# ML estimates for real and hypothetical materials (not simulated directly)

KYZr2Te6 in P-31m
functional: ML-r2SCAN+rVV10
mean lattice thermal conductivity with one isotope of each element at 300 K by the Boltzmann equation in r2SCAN: 1.68 W/(m K)

P4̄m2 InGaP₂(001) [zincblende (100)]/P4̄3m Cu₃VS₄(110) junction, fit 2
functional: ML-r2SCAN+rVV10 with HSE06 band edges
valence offset (film less substrate): 0.51 eV

Li2In2Zn15 in R-3m
functional: ML-r²SCAN
estimated band gap: 0.00 eV

Ag₄Al₂InPt₂Y₆ in P4/mbm
functional: ML-r²SCAN
estimated band gap: 0.00 eV

(022̄1)-oriented Li₃NdTe₃ surface in R3̄, from the bulk band edges
functional: ML-r2SCAN+rVV10
remark: 4f levels left out
ionization potential: 5.10 eV

stack with a mixed oxide of polonium (75%) and boron (25%) between amorphous SiO₂ and amorphous HfO₂
functional: ML-r²SCAN
remark: a learned potential made the glass; this method failed a lab check; the HfO2 is largely crystalline
threshold shift: -0.895 V

Au₃La₂Sn₅ in Cmc2₁
functional: ML-r²SCAN
shear modulus: 24.4 GPa

carbon in ruthenium at 450 K
functional: ML-r²SCAN
free energy of segregation to grain boundaries: -1.09 eV

C₃LiMg₂N₇ in P2₁/c
functional: ML-r2SCAN+rVV10
hole mass: 3.5 m_e

Al₃Cr/a-HfO₂
functional: ML-r²SCAN
remark: a learned potential made the glass
unrelaxed work of separation: 1.81 J/m²

amorphous 81.9HfO₂–14.5GeO₂–3.6La₂O₃ (mol%)
functional: ML-r2SCAN+rVV10
remark: a learned potential made the glass
Young's modulus: 131 GPa

Li₂O₃Ta in Pc
functional: ML-HSE
electronic permittivity: 5.01